ML estimates (not first-principles results).

According to ML-r2SCAN meta-GGA, MoNb on amorphous HfO2 (remark: a learned potential made the glass) has a work of adhesion W_ad for rigid separation of 2.8 J m-2.